These calculated values have been blurred a little, so none is exact.

We report the approximate r2SCAN E$_{seg}$ (from bulk Si) for the Si/Si$_{0.75}$Ge$_{0.25}$(001) heterostructure with Zn replacing an interfacial Ge or Si atom (1.66×10¹⁴ cm⁻²) (remark: the alloy is an ordered stand-in) as -0.2 eV.
In the case of RuAl(110) bonded to CdF$_2$(110) (fluorite structure), the Schottky barrier Φ$_n$ from approximate r2SCAN+rVV10 with HSE06 band edges is about 0.50 eV.
Note on As on Si's site next to Ga on Si's site in diamond cubic Si (Fd-3m): pair binding energy (neutral defects, positive means attraction) with approximate HSE06 is about 2.1 eV.
For Bi on Ge's site next to Si on Ge's site in diamond-cubic Ge (Fd-3m), the E$_{rel}$ (lowest found at r = 4.71 Å, q = +1, zero at the nearest pair) at the approximate r2SCAN level of theory is -0.06 eV.
Estimated segregation energy from bulk AlAs for P_As at the AlAs/GaAs(001) interface (0.78×10¹⁴ cm⁻²) (approximate r2SCAN): 0.0 eV.
The approximate HSE06 value of the metastable (3−/2−) thermodynamic transition level below the conduction band edge for a complex of a hafnium monovacancy and a titanium-for-hafnium substitution in m-hafnium(IV) oxide (remark: the host may rearrange around Ti_Hf–v_Hf(-2); Ti_Hf–v_Hf can rearrange into a lower defect) is about 3.5 eV.
What does approximate HSE06 give for the (1−/1+) thermodynamic transition level above the valence band edge of Y on Al's site next to interstitial H in alpha-Al2O3 (R-3c)? about 6.26 eV.
Next is cubic SiGe(110) deposited on rhombohedral RbTbS$_2$(0001) (remark: 4f levels left out), where approximate r2SCAN+rVV10 with HSE06 band edges puts the CBM of the film relative to the substrate at -2.2 eV.
For a carbon-for-oxygen substitution in α-aluminum(III) oxide (R-3c, no. 167), the (1−/0) thermodynamic transition level above the valence band edge at the approximate PBE0 level of theory is 4.19 eV.
The approximate r2SCAN highest TS energy among impurity hops for vacancy-mediated vanadium diffusion on the copper sublattice in fcc copper is about 0.59 eV.
Going by approximate r2SCAN, the most negative segregation energy for Sb solute in Ta at 750 K should be -0.43 eV.
Approximate HSE06 pair binding energy (Fermi level in the middle of the gap, positive means attraction) for a complex of an indium-for-gallium substitution and a fluorine-for-oxygen substitution in β-gallium sesquioxide: about 0.23 eV.
Q: What is the approximate r2SCAN with HSE06 band edges Schottky barrier Φ$_p$ for MgAu in contact with BAs(001) (remark: this method failed its lab check)? A: 0.1 eV.
Estimated pair binding energy ($\mathrm{Y_{Sn}}^{1+}$ + $\mathrm{H_{i}}^{1+}$ + 2 e⁻ ⇌ ($\mathrm{Y_{Sn}}$–$\mathrm{H_{i}}$)$^{0}$, positive means attraction) for a complex of a hydrogen interstitial and an yttrium-for-tin substitution in α-tin(II) oxide (approximate HSE06): 1.90 eV.
Checked the approximate r2SCAN ΔG$_{seg}$ at grain boundaries for Pd in Ti at 600 K and got -0.2 eV.
